Estimated by a model fitted to DFT

surrogate r²SCAN+rVV10 gives R-3c Ni3C(01-12) on Fddd TiGe2(001) a work of separation per unit area of 4.42 J/m2. surrogate r²SCAN+rVV10 predicts that tetragonal CoPt (101) grown on hexagonal PtSb (10-10) has a work of separation per unit area of 1.94 J/m2. surrogate r²SCAN+rVV10 predicts that orthorhombic RuSb<sub>2</sub> (101) grown on cubic CdTe (100) has a work of separation per unit area of 0.89 J/m2. surrogate r²SCAN+rVV10 gives cubic K<sub>2</sub>O (111) grown on tetragonal Dy<sub>2</sub>O<sub>2</sub>Te (101) a work of separation per unit area of 0.65 J/m2. surrogate r²SCAN+rVV10 gives orthorhombic PtSi (011) grown on stannite-type Ag<sub>2</sub>ZnSnS<sub>4</sub> (103) (remark: this method failed a lab check: work of separation) a work of separation per unit area of 1.4 J/m2. surrogate r²SCAN+rVV10 predicts that Cu3Au-type NbIr<sub>3</sub> (110) grown on orthorhombic SrHfO<sub>3</sub> (010) (remark: this method failed a lab check: work of separation) has a work of separation per unit area of 2.44 J/m2. surrogate r²SCAN+rVV10 gives TaN (10-11) [P-6m2] grown on hexagonal Cd (10-10) a work of separation per unit area of 2.71 J/m2. surrogate r²SCAN+rVV10 gives hexagonal WC (10-10) grown on rhombohedral Ni<sub>3</sub>S<sub>2</sub> (10-11) a work of separation per unit area of 2.45 J/m2.